Surrogate-model predictions

corundum (Al2O3), C_O-Co_i associate / ML-HSE06 (remark: shallow levels aren't counted) / transition level above valence band (+8/+6) 0.63 eV
zinc blende GaAs [F-43m], Ba_Ga-C_As associate / ML-estimated HSE06 (remark: shallow levels aren't counted) / transition level above valence band (0/-1) 0.46 eV
ferroelectric orthorhombic HfO2, K_Hf-Y_Hf associate / estimated HSE06 (remark: shallow levels aren't counted) / transition level above valence band (+1/0) 0.69 eV
cubic InP [F-43m], B_In-Be_i associate / estimated HSE06 (remark: shallow levels aren't counted) / transition level above valence band (+2/0) 1.16 eV
beta-Ga2O3, B_Ga-N_O associate / ML-HSE06 (remark: shallow levels aren't counted) / transition level above valence band (+5/+4) 0.88 eV
c-Si, K_Si-Cr_i associate / surrogate HSE06 (remark: shallow levels aren't counted) / transition level above valence band (0/-1) 0.82 eV
w-AlN, Mn_Al-N_i associate / ML-predicted HSE06 (remark: shallow levels aren't counted) / transition level above valence band (+1/0) 1.63 eV
ZrSiO4 [I41/amd], K on Zr's site next to Sn on Si's site / surrogate HSE06 (remark: shallow levels aren't counted) / transition level above valence band (-1/-3) 1.94 eV
rutile SnO2 [P42/mnm], In on Sn's site next to interstitial Co / ML-predicted HSE06 (remark: shallow levels aren't counted) / transition level above valence band (+1/0) 2.58 eV
4H-SiC, Sn_C-Zn_C associate / ML-predicted HSE06 (remark: shallow levels aren't counted) / transition level above valence band (0/-1) 1.7 eV
zinc blende BN, Fe_B-Mn_i associate / ML-estimated HSE06 (remark: shallow levels aren't counted) / transition level above valence band (+1/0) 3.26 eV
anatase TiO2 [I41/amd], Na on Ti's site next to a vacancy of O / surrogate HSE06 (remark: shallow levels aren't counted) / transition level above valence band (+1/-1) 1.29 eV
wurtzite BeO, W_Be-Fe_i associate / ML-predicted HSE06 (remark: shallow levels aren't counted) / transition level above valence band (+4/+3) 2.31 eV
wurtzite GaN [P63mc], P on N's site next to Si on N's site / ML-HSE06 (remark: shallow levels aren't counted) / transition level above valence band (+2/+1) 0.64 eV
beta-Si3N4 [P6_3/m], Y_Si-H_i associate / ML-estimated HSE06 (remark: shallow levels aren't counted) / transition level above valence band (0/-2) 4.15 eV
α-quartz SiO2 [P3221], K on Si's site next to a vacancy of Si / ML-predicted HSE06 (remark: shallow levels aren't counted) / transition level above valence band (-1/-2) 3.69 eV